Y2Mg2MnB2Ru3 (R-3m, no. 166)
functional: ML-r²SCAN, quasi-harmonic to first order
direction-averaged linear expansion coefficient αL(300 K) computed with the r2SCAN functional: 9 ppm/°C

InRh6Y5 (Immm, no. 71)
functional: ML-r²SCAN, quasi-harmonic to first order
direction-averaged linear expansion coefficient αL(300 K) computed with the r2SCAN functional: 11 ppm/°C

Ga6Ge5 (R-3c, no. 167)
functional: ML-r²SCAN
average linear thermal expansion coefficient at 300 K: 11 ppm/°C

Sn4Dy7TbSe4 (P4/m, no. 83)
functional: ML-r²SCAN+rVV10
average linear thermal expansion coefficient at 300 K: 11 ppm/°C

NiAl3 (I4/mmm)
functional: ML-r²SCAN
average linear thermal expansion coefficient at 300 K: 13 ppm/°C

ZnCu3Ba2Ge4 (C2, no. 5)
functional: ML-r²SCAN, quasi-harmonic to first order
direction-averaged linear expansion coefficient αL(300 K) computed with the r2SCAN functional: 17 ppm/°C

Bi2CoSc5 (Pbam, no. 55)
functional: ML-r²SCAN, quasi-harmonic to first order
direction-averaged linear expansion coefficient αL(300 K) computed with the r2SCAN functional: 12 ppm/°C

ReWScO8 (P3m1, no. 156)
functional: ML-r²SCAN, quasi-harmonic to first order
direction-averaged linear expansion coefficient αL(300 K) computed with the r2SCAN functional: 12 ppm/°C

ZrCO3 (R3c, no. 161)
functional: ML-r²SCAN, quasi-harmonic to first order
direction-averaged linear expansion coefficient αL(300 K) computed with the r2SCAN functional: 3 ppm/°C

NbHfN2 (Pnma, no. 62)
functional: ML-r²SCAN, quasi-harmonic to first order
direction-averaged linear expansion coefficient αL(300 K) computed with the r2SCAN functional: 6 ppm/°C

PtTa4C2 (Cmcm, no. 63)
functional: ML-r²SCAN, quasi-harmonic to first order
direction-averaged linear expansion coefficient αL(300 K) computed with the r2SCAN functional: 6 ppm/°C

La5Si3 (I4/mcm, no. 140)
functional: ML-r²SCAN
average linear thermal expansion coefficient at 300 K: 12 ppm/°C